Estimates, from a fitted model

Columns: ML-estimated bandgap [eV]; ML-estimated room-temperature thermal conductivity [W m⁻¹ K⁻¹]; ML-estimated bulk modulus [GPa]
monoclinic Na1 O24 P7 Zn6 (No. 11), 6.00, 2.2, 68
Ho0.8Er0.2N, 1.71, 5.3, 181
Hg1 Li2 Se4 Si1, 2.16, 1.1, 40.6
Ir0.05Pd0.95O, 0.80, 12, 189
NaTm(AsS3)2, 2.16, 0.9, 31.4
Mn1 O4 P2, 4.54, 3.5, 52
Na1.6Li0.4AgAs, 0.92, 1.1, 33.0
Rb0.97H0.03Cr3O8, 1.37, 2.0, 29.7
NiS0.9Te0.1, 0.24, 8, 109
H3 Mn1 N1 O5, 3.50, 1.6, 29.8
Cs2BiS1.52Se0.48I3, 1.57, 0.30, 12.2
Li0.8K0.2Br, 7.11, 1.2, 21.0
Zr0.15Ti0.85Cu4Se4, 1.14, 1.2, 60
GaAs0.89P0.11, 1.52, 13, 76
Be0.3Zn0.7Se, 3.35, 5.3, 72
Ni2O7Sb2, 2.84, 9, 194